Ni(100)/single-layer SnS2 contact
functional: ML-r2SCAN+rVV10 with HSE06 band edges
remark: this method failed a lab check
n-type barrier height: 0.65 eV

monolayer phosphorene on In(101)
functional: ML-r2SCAN+rVV10 with HSE06 band edges
remark: this method failed a lab check
n-type barrier height: 0.33 eV

Au(110)/single-layer Bi2Se3 contact
functional: ML-r2SCAN+rVV10 with HSE06 band edges
remark: this method failed a lab check
n-type barrier height: -0.77 eV

TaS2/single-layer PtTe2 contact
functional: ML-r2SCAN+rVV10 with HSE06 band edges
remark: this method failed a lab check
n-type barrier height: 1.05 eV

Ga(010)/single-layer Bi2Te3 contact
functional: ML-r2SCAN+rVV10 with HSE06 band edges
remark: this method failed a lab check
n-type barrier height: -0.73 eV

In(001)/single-layer Bi2Te3 contact
functional: ML-r2SCAN+rVV10 with HSE06 band edges
remark: this method failed a lab check
n-type barrier height: -0.75 eV

Ta(110)/single-layer SnS contact
functional: ML-r2SCAN+rVV10 with HSE06 band edges
remark: this method failed a lab check
n-type barrier height: 1.01 eV

PdBi2/single-layer WS2 contact
functional: ML-r2SCAN+rVV10 with HSE06 band edges
remark: this method failed a lab check
n-type barrier height: 0.34 eV

CoSi2(111)/single-layer GaTe contact
functional: ML-r2SCAN+rVV10 with HSE06 band edges
remark: this method failed a lab check
n-type barrier height: 1.27 eV

monolayer ZrNCl on ZrSiS
functional: ML-r2SCAN+rVV10 with HSE06 band edges
remark: this method failed a lab check
n-type barrier height: 0.34 eV

TaN(100)/single-layer GeS contact
functional: ML-r2SCAN+rVV10 with HSE06 band edges
remark: this method failed a lab check
n-type barrier height: 0.79 eV

monolayer WS2 on Rh(100)
functional: ML-r2SCAN+rVV10 with HSE06 band edges
remark: this method failed a lab check
n-type barrier height: 0.96 eV

Co(10-10)/single-layer antimonene contact
functional: ML-r2SCAN+rVV10 with HSE06 band edges
remark: this method failed a lab check
n-type barrier height: 0.90 eV

PdBi2/single-layer PtTe2 contact
functional: ML-r2SCAN+rVV10 with HSE06 band edges
remark: this method failed a lab check
n-type barrier height: 0.54 eV

Mo(110)/single-layer ZrS3 contact
functional: ML-r2SCAN+rVV10 with HSE06 band edges
remark: this method failed a lab check
n-type barrier height: -0.04 eV

Re(10-10)/single-layer PtSe2 contact
functional: ML-r2SCAN+rVV10 with HSE06 band edges
remark: this method failed a lab check
n-type barrier height: 1.52 eV